Estimates from a network trained on simulations for known or invented materials:

When the V–CdTe(001) interface is calculated with ML-r2SCAN, the interfacial energy is 0.66 J m-2.
We ran ML-r2SCAN on the HfSi–AlN(000-1) interface and found that its interfacial energy is 2.31 J m-2.
When the Lu₅Si₃–InGaAs₂(110) interface is calculated with ML-r2SCAN, the interfacial energy is -0.62 J m-2.
When the TaPd₂–Ga₂AsP(110) interface is calculated with ML-r2SCAN, the interfacial energy is 0.68 J m-2.
When HfSn on diamond(110) is calculated with ML-r2SCAN, the interfacial energy is 3.10 J m-2.
When the YNi–β-Ga₂O₃(100) interface is calculated with ML-r2SCAN, the interfacial energy is -4.63 J m-2.
When the Te–AlP(001) interface is calculated with ML-r2SCAN, the interfacial energy is 0.62 J m-2.
We ran ML-r2SCAN on the TiFe–Ge(110) interface and found that its interfacial energy is 0.73 J m-2.
When YZn12 on BeTe(001) is calculated with ML-r2SCAN, the interfacial energy is 0.47 J m-2.
We ran ML-r2SCAN on the Cr₃N–CdSe(10-10) interface and found that its interfacial energy is 1.16 J m-2.
We ran ML-r2SCAN on the PtZn–Si(001) interface, with Ir segregated at the interface and found that its interfacial energy is 0.16 J m-2.
We ran ML-r2SCAN on the MgB₂–c-BN(110) interface and found that its interfacial energy is 3.81 J m-2.